Crystal  Space group  Case  Functional  Remark  Result
monoclinic NbTa₅Si₅  C2/m  paired Nb-on-Ta and Ta-on-Nb antisites, charge: 0  ML-r²SCAN  -  energy cost of swapping two nearby atoms 0.0 eV
La0.5Bi0.5Ga0.5In0.5O3/CaZrO3 on SrTiO3(001)  -  -  an ML model of a dielectric-dependent hybrid + SOC  this method failed a lab check  ΔE_v (La₀.₅Bi₀.₅Ga₀.₅In₀.₅O₃ relative to CaZrO₃) 1.1 eV
rhombohedral MgZrF₆  R-3m  -  ML-r²SCAN+U  -  effective mass (holes) 4 m₀
tetragonal Ba₂Mg₂As₂O  I4/mmm  -  ML-r²SCAN and r²SCAN+rVV10  -  static relative permittivity 18
amorphous magnesium-tellurium-sulfur (12 at.% Mg, 32 at.% Te and 56 at.% S)  -  -  ML-r²SCAN+rVV10  a learned potential made the glass  formation energy E_f -0.2 eV/atom
a-Ga₄₁.₈Al₃.₆O₂₇.₃N₂₇.₃  -  -  ML-r²SCAN+rVV10  a learned potential made the glass  elastic modulus 139 GPa
Ba3GeO5  Pnma  -  ML-r²SCAN+rVV10  without LO-TO splitting  maximum zone-center phonon frequency (no LO-TO splitting) 765 1/cm
crystalline PdRe on amorphous ZrO2  -  -  ML-r²SCAN  a learned potential made the glass  unrelaxed interfacial separation energy per unit area 2.1 J/m^2
rhombohedral Mn₄Ga₂Fe₃Mo₃O₁₈  R3  -  ML-r²SCAN+U  -  shear modulus μ 65 GPa
trigonal CaCd₃H₈O₈  P321  -  ML-HSE06  -  predicted bandgap 3.8 eV
Ge(SeO3)2  P21/c  Al on Ge's site  ML-r²SCAN with HSE06 band edges  further charges may be stable  (-1/0) defect level above the top of the valence band 1.4 eV
orthorhombic Tl₄Al₆SiO₁₃  Ibam  -  ML-HSE06  -  predicted bandgap 3.9 eV